Surrogate-model predictions for known or invented materials (not simulated directly):

HgTiN₂(10-11) slab [R-3m, no. 166] by ML-r²SCAN+rVV10 -> E_vac − E_VBM 5.29 eV
Cu2MnSiSe4 [I-42m], (101) surface by ML-r2SCAN -> E_vac − E_VBM 5.27 eV
Rb₂GeCl₄(101) slab [Pnma, no. 62] by ML-r²SCAN+rVV10 -> E_vac − E_VBM 5.50 eV
Ca₇HfAl₂Se₁₂(10-11) slab [P6₃/mmc, no. 194] by ML-r2SCAN -> E_vac − E_VBM 4.81 eV
potassium zinc pyrophosphate(110) slab [P4₂/mnm, no. 136] by ML-r²SCAN+rVV10 -> E_vac − E_VBM 5.71 eV
ScTiO4 [P2/c], (111) surface by ML-r²SCAN+U -> E_vac − E_VBM 6.86 eV
Be2Zn17SnS20 [P-1], (113) surface by ML-r²SCAN+rVV10 -> E_vac − E_VBM 5.60 eV
ordered Mg₀.₅Cd₀.₅Te(112) slab [P-4m2, no. 115] by ML-r²SCAN+rVV10 -> E_vac − E_VBM 5.82 eV
ScNb₃O₆(0001) slab [P6₃22, no. 182] by ML-r2SCAN -> E_vac − E_VBM 2.45 eV
Ge2SiO6 [P42/mnm], (100) surface by ML-r2SCAN -> E_vac − E_VBM 8.52 eV
plutonyl sulfate(111) slab [C2/m, no. 12] by ML-r²SCAN+rVV10 -> E_vac − E_VBM 8.20 eV
BaLuHO₂(010) slab [P1, no. 1] by ML-r2SCAN -> E_vac − E_VBM 4.36 eV
ordered In₀.₅Ga₀.₅O(001) slab [P2/m, no. 10] by ML-r²SCAN+rVV10 -> E_vac − E_VBM 4.93 eV
ErPS(011) slab [Pnma, no. 62] by ML-r²SCAN+rVV10 (remark: 4f levels left out) -> E_vac − E_VBM 4.82 eV
Ho₂SO₂(100) slab [Pnma, no. 62] by ML-r²SCAN+rVV10 (remark: 4f levels left out) -> E_vac − E_VBM 5.57 eV
Ag₂GaAlS₄(110) slab [I-4, no. 82] by ML-r2SCAN -> E_vac − E_VBM 6.15 eV
SrBiBS₄(001) slab [P2₁/m, no. 11] by ML-r²SCAN+rVV10 -> E_vac − E_VBM 5.04 eV
In₃ScSe₆(10-1) slab [P2₁/m, no. 11] by ML-r²SCAN+rVV10 -> E_vac − E_VBM 5.73 eV
Rb8MoAs14S4 [C2], (10-3) surface by ML-r²SCAN+rVV10 -> E_vac − E_VBM 3.53 eV
Rb2MgCl4 [Fd-3m], (211) surface by ML-r²SCAN+rVV10 -> E_vac − E_VBM 6.36 eV
LiZn₄AlSi₆S₆(100) slab [Cmc2₁, no. 36] by ML-r²SCAN+rVV10 -> E_vac − E_VBM 4.63 eV
FrRbPtMn₂(010) slab [Cmcm, no. 63] by ML-r²SCAN+rVV10 -> E_vac − E_VBM 1.76 eV
Ga2Al4O9 [C2/m], (100) surface by ML-r2SCAN -> E_vac − E_VBM 7.16 eV
LaMg₂Cl₇(111) slab [P4₂/mnm, no. 136] by ML-r²SCAN+rVV10 -> E_vac − E_VBM 7.78 eV
MnFeO₂(103) slab [I-42d, no. 122] by ML-r²SCAN+U+rVV10 -> E_vac − E_VBM 4.10 eV
PbZr₃O₈(201) slab [P2/m, no. 10] by ML-r²SCAN+rVV10 -> E_vac − E_VBM 7.16 eV
HgGe₂O₅(01-1) slab [P-1, no. 2] by ML-r2SCAN -> E_vac − E_VBM 7.46 eV
GaAlTeSe(10-12) slab [P6₃mc, no. 186] by ML-r2SCAN -> E_vac − E_VBM 5.35 eV
tungsten dioxide(100) slab [Pbcn, no. 60] by ML-r²SCAN+U -> E_vac − E_VBM 4.90 eV
Pb2HgF6 [P-3], (0001) surface by ML-r²SCAN+rVV10 -> E_vac − E_VBM 7.14 eV
In2O3 [P-4], (111) surface by ML-r2SCAN -> E_vac − E_VBM 6.56 eV
Ca4Sb2O9 [P-3c1], (10-12) surface by ML-r²SCAN+rVV10 -> E_vac − E_VBM 5.19 eV